# Approximate values from a learned model

hexagonal Y2Ga3Pd6Ru16 in P6/mmm by ML-DFT-r2SCAN => unscreened plasma frequency 3.33 eV
monoclinic Na2SO3 in P21/c, F_O defect, in the growth regime where the defect forms most readily by ML-r2SCAN with HSE06 band edges (remark: further charges may be stable) => midgap formation energy 1.70 eV
film of Pd3B (001) on RbCaF3 (100) by ML-r2SCAN+rVV10 with HSE06 band edges (remark: this method failed a lab check) => n-SBH 3.81 eV
VN (100) contact to 1L ZrNCl by ML-r2SCAN+rVV10 with HSE06 band edges (remark: this method failed a lab check) => n-SBH 0.09 eV